A fitted model's guesses for known or invented materials.

Formula  Functional  Remark  Schottky barrier height for electrons [eV]
MoSi$_{2}$(001) contact to ZnSb(001)  ML-r2SCAN+rVV10 with HSE06 band edges  this method failed a lab check  0.52
P6222 NbGe2(0001) on P42/mnm ZnSb2O6(100)  ML-r2SCAN+rVV10 with HSE06 band edges  this method failed a lab check  -0.32
HfN(100) contact to cubic ZnS(110)  ML-r2SCAN+rVV10 with HSE06 band edges  this method failed a lab check  1.07
P4/mmm CoPt(100) on Pca21 HfO2(110), fit 3  ML-r2SCAN+rVV10 with HSE06 band edges  this method failed a lab check  2.39
NbAs$_{2}$(20$\bar{1}$) contact to NaErS$_{2}$(0001)  ML-r2SCAN+rVV10 with HSE06 band edges  this method failed a lab check; 4f levels left out  2.84
Fm-3m NdTe(100) on Pnma P2O5(100)  ML-r2SCAN+rVV10 with HSE06 band edges  this method failed a lab check; 4f levels left out  0.49
P63/mmc La(0001) on R3m InSe(0001)  ML-r2SCAN+rVV10 with HSE06 band edges  this method failed a lab check  0.70
Fe$_{4}$N(110) contact to SiO$_{2}$(101) [I$\bar{4}$2d]  ML-r2SCAN+rVV10 with HSE06 band edges  this method failed a lab check  3.18
ZrPtGe(001) contact to CaH$_{2}$(100)  ML-r2SCAN+rVV10 with HSE06 band edges  this method failed a lab check  1.52
HfRu(111) contact to K$_{2}$HgO$_{2}$(001)  ML-r2SCAN+rVV10 with HSE06 band edges  this method failed a lab check  0.79
FeRh(111) contact to SiS$_{2}$(010)  ML-r2SCAN+rVV10 with HSE06 band edges  this method failed a lab check  1.84
LaZn(100) contact to KLaO$_{2}$(10$\bar{1}$4)  ML-r2SCAN+rVV10 with HSE06 band edges  this method failed a lab check  1.53
I4/mcm CuAl2(211) on F-43m AlP(110), fit 2  ML-r2SCAN+rVV10 with HSE06 band edges  this method failed a lab check  0.69
Pt$_{6}$Si$_{5}$(001) contact to trigonal ZnCl$_{2}$(0001)  ML-r2SCAN+rVV10 with HSE06 band edges  this method failed a lab check  1.34
MoP(10$\bar{1}$0) contact to ScAlN$_{2}$(110) [wurtzite (10-10)]  ML-r2SCAN+rVV10 with HSE06 band edges  this method failed a lab check  1.59
Ca(110) contact to AlSb(110)  ML-r2SCAN+rVV10 with HSE06 band edges  this method failed a lab check  0.72
Pd$_{3}$Sn(110) contact to NaCl(100)  ML-r2SCAN+rVV10 with HSE06 band edges  this method failed a lab check  2.62
Ta$_{3}$Al$_{2}$C(100) contact to Li$_{2}$CN$_{2}$(101)  ML-r2SCAN+rVV10 with HSE06 band edges  this method failed a lab check  1.90
cubic La(100) contact to CuPN$_{2}$(101)  ML-r2SCAN+rVV10 with HSE06 band edges  this method failed a lab check  1.72
Fm-3m Al(100) on R-3m Ba3As2O8(01-12)  ML-r2SCAN+rVV10 with HSE06 band edges  this method failed a lab check  1.35
LuRh$_{2}$(110) contact to TiO$_{2}$(112) [I4$_{1}$/amd]  ML-r2SCAN+rVV10 with HSE06 band edges  this method failed a lab check  0.19
Na(100) contact to RbLuO$_{2}$(10$\bar{1}$1)  ML-r2SCAN+rVV10 with HSE06 band edges  this method failed a lab check  1.02
Fm-3m Pd(100) on I41/a BaWO4(001)  ML-r2SCAN+rVV10 with HSE06 band edges  this method failed a lab check  2.32
Ag(100) contact to CdAs$_{2}$O$_{6}$(10$\bar{1}$2)  ML-r2SCAN+rVV10 with HSE06 band edges  this method failed a lab check  0.52
LaBi(100) contact to Ba$_{2}$ZrO$_{4}$(001)  ML-r2SCAN+rVV10 with HSE06 band edges  this method failed a lab check  0.94
Ti$_{4}$O$_{5}$(101) contact to ThO$_{2}$(111)  ML-r2SCAN+rVV10 with HSE06 band edges  this method failed a lab check  1.41
FeNi$_{3}$(111) contact to As$_{2}$Se$_{3}$(010)  ML-r2SCAN+rVV10 with HSE06 band edges  this method failed a lab check  1.19
cubic TaN(100) contact to B(01$\bar{1}$2)  ML-r2SCAN+rVV10 with HSE06 band edges  this method failed a lab check  1.58
Pm(0001) contact to Ge(111)  ML-r2SCAN+rVV10 with HSE06 band edges  this method failed a lab check; 4f levels left out  0.47
Co$_{2}$MnSn(110) contact to MgSe(100), fit 2  ML-r2SCAN+rVV10 with HSE06 band edges  this method failed a lab check  0.40
Pd$_{2}$B(110) contact to ZnAl$_{2}$Se$_{4}$(100)  ML-r2SCAN+rVV10 with HSE06 band edges  this method failed a lab check  1.57
Ta$_{2}$C(0001) contact to KDyS$_{2}$(10$\bar{1}$4)  ML-r2SCAN+rVV10 with HSE06 band edges  this method failed a lab check; 4f levels left out  0.31